Surrogate-model predictions

Compound; Space group; System; Theory; Remark; Result
θ-Al2O3; -; beryllium atom occupying an aluminum site next to a S_O substitution; ML-HSE06; -; pair binding energy for a Fermi level at the conduction band's bottom 0.6 eV
monoclinic ZrO2; P21/c; Cu atom at an interstitial site beside a C_i interstitial; estimated HSE06; shallow levels aren't counted; +2/+1 level relative to the VBM 2.72 eV
tetragonal SrTiO3; I4/mcm; complex of Be at a site normally held by Sr and the Ta_Ti substitutional defect at nearest-neighbour separation; estimated HSE06; shallow levels aren't counted; E(+1/0) − E_VBM 3.37 eV
α-quartz SiO2; -; Fe at a site normally held by Si and interstitial F on neighbouring sites; ML-HSE06; -; binding energy (positive if they attract) (Fermi level at the valence band's top) 0.03 eV
monoclinic HfO2; -; mobile interstitial Ag with charge 0; ML-estimated r2SCAN; -; rate-limiting migration barrier 2.07 eV
bixbyite In2O3; -; one S atom in place of a host O atom in the first coordination shell of a single Mg atom replacing In; ML-estimated HSE06; -; binding energy (Fermi level at mid-gap) 1.61 eV
WSe2; P63/mmc; Ge(i)^+2, bulk 2H; surrogate r2SCAN; -; migration barrier 1.43 eV
cassiterite (SnO2); -; Sr on the Sn site beside a C atom occupying a Sn site; estimated HSE06; -; binding energy for C_Sn(0) + Sr_Sn(0) → C_Sn–Sr_Sn(0) 1.9 eV